amorphous La62Zr20Hf18 oxide
functional: ML-r2SCAN with HSE06's shift
remark: a learned potential made the glass; this method failed a lab check
estimated optical band gap Eg from the Tauc plot: 5.21 eV

Ga27Ge55Ta18 glass
functional: ML-r2SCAN+rVV10
remark: a learned potential made the glass
density: 7.77 g/cc

VSn2 on CdZnTe2(001)
functional: ML-r2SCAN with HSE06 band edges
remark: this method failed a lab check
Schottky barrier Φn: 0.74 eV

Si0.53Y0.32Al0.11Nb0.04O1.805 glass
functional: ML-HSE06
remark: a learned potential made the glass
estimated bandgap energy with band tails included: 5.17 eV